Y3Mg4Cu4 (space group Immm)
functional: ML-r²SCAN
rigidity modulus: 19.6 GPa

Mg-Pt-Bi compound Mg<sub>2</sub>Pt<sub>6</sub>Bi (space group C2/m)
functional: ML-r²SCAN
rigidity modulus: 46.9 GPa

Be<sub>2</sub>Zn<sub>2</sub>AsPN<sub>6</sub> (space group P1)
functional: ML-HSE
rigidity modulus: 129 GPa

Ca<sub>8</sub>Nb<sub>16</sub>Ge<sub>8</sub>BiC<sub>7</sub> (space group Cmmm)
functional: ML-r²SCAN
rigidity modulus: 59 GPa

Cs<sub>3</sub>VTe<sub>3</sub>Se (space group Pnma)
functional: ML-r²SCAN+rVV10
rigidity modulus: 5.6 GPa

Sc-Mg-Ca-Zn compound ScMgCaZn (space group F-43m)
functional: ML-r²SCAN
rigidity modulus: 28.0 GPa

Sr2CaRuO6 (space group P21/c)
functional: ML-r²SCAN
rigidity modulus: 55 GPa

Cr<sub>3</sub>Fe<sub>3</sub>Ir<sub>3</sub>Pt<sub>3</sub>O<sub>23</sub> (space group Cm)
functional: ML-r²SCAN
rigidity modulus: 86 GPa